Estimated by a model fitted to DFT

ML-predicted r2SCAN+rVV10 predicts that B2 TiRe (110)/cubic ScS (100) has a work of separation of 2.54 J m⁻².

ML-predicted r2SCAN+rVV10 predicts that orthorhombic HfTe5 (021)/hexagonal Re (10-11) has a work of separation of 2.63 J m⁻².

ML-predicted r2SCAN+rVV10 predicts that C49 ZrSi2 (021)/orthorhombic Sc2Se3 (001) (remark: this method failed a lab check: work of separation) has a work of separation of 0.95 J m⁻².

ML-predicted r2SCAN+rVV10 gives orthorhombic Ru2Si (100)/cubic Nb3Sn (110) a work of separation of 5.86 J m⁻².